## CrMn₂NaGe₂F₁₄ [P3m1, No. 156], (112̄1) face, from the bulk band edges
ML-r2SCAN+U results
valence band maximum below the vacuum level: 6.88 eV

## Ga₂LiFeS₄ [P6̄m2, No. 187], (112̄0) face, from the bulk band edges
ML-HSE06 results
valence band maximum below the vacuum level: 5.80 eV

## YbSb₃O₉ [Cmcm, No. 63], (011) face, from the bulk band edges
ML-r2SCAN results
valence band maximum below the vacuum level: 7.51 eV

## Zr₂Sr₃O₇ [I4/mmm, No. 139], (100) face, from the bulk band edges
ML-HSE06 results
valence band maximum below the vacuum level: 5.27 eV

## BaTe2In2 [P-3m1], (10-11) surface, from the bulk band edges
ML-HSE06 results
valence band maximum below the vacuum level: 3.90 eV

## MgSbO2Cl [Cmcm], (010) surface, from the bulk band edges
ML-HSE06 results
valence band maximum below the vacuum level: 7.09 eV

## C₁₀H₁₈CaCl₂N₂O₄ [P2₁/c, No. 14], (110) face, from the bulk band edges
ML-HSE06 results
valence band maximum below the vacuum level: 7.25 eV

## Cu₂SrBaS₃ [R3m, No. 160], (101̄4) face, from the bulk band edges
ML-r2SCAN results
valence band maximum below the vacuum level: 3.56 eV

## La₄Ge₃Se₁₂ [R3c, No. 161], (112̄0) face, from the bulk band edges
ML-r2SCAN results
valence band maximum below the vacuum level: 5.80 eV

## POCl₃ [P1̄, No. 2], (001) face, from the bulk band edges
ML-r2SCAN+rVV10 results
valence band maximum below the vacuum level: 7.71 eV

## PuLaLi₂O₂Se₂ [P4mm, No. 99], (210) face, from the bulk band edges
ML-r2SCAN results
valence band maximum below the vacuum level: 3.37 eV